Estimates, from a fitted model

# ML-estimated formation enthalpy [eV/at.]; ML-estimated atomic volume Ω [Å³ per atom]
NpSn, -0.42 26.7
PaI5, -1.01 43.4
F7Na2Pa, -3.65 13.60
UMnSi2O8, -3.00 12.77
Sn2U (space group No. 191), -0.32 25.8
Pd5ThYb, -0.87 18.07
FFeNpO4, -2.69 13.27
Po2Sn (space group No. 225), -0.15 34.7